Crystal & Symmetry & Case & Theory & Result \\
\hline
Y4Ni3Si & Pmm2 & - & ML-r2SCAN & reflectance (λ = 550 nm) 55.6 % \\
LiGaS2 & Pna21 & - & ML-r2SCAN & abs(dh) 0.45 pC/N \\
GaSiCN & P3m1 & temperature: 300 K & ML-r2SCAN & 90% quantile of the κL-weighted phonon frequency distribution 244 cm^-1 \\
NiBiF6 & P-1 & - & ML-r²SCAN+U & F_vib(1000 K) -319 meV/atom \\
CaCdTe2 & Pnma & - & ML-r²SCAN+rVV10 & ω_max 224 cm^-1 \\
OsSiSe & P21/c & - & ML-r²SCANh & density ρ 10.2 g/cc \\
SrCuAl & P213 & - & ML-r2SCAN & magnetic moment per atom 0.000 μB/atom \\
LaPrCoSi6Rh & R3m & - & ML-PBEsol & density ρ 5.82 g/cc \\